At the ML-r2SCAN meta-GGA level, Pb2GaSbSe5 (Pnma) (at 300 K) shows a frequency below which heat is carried (50%) of 21 cm-1.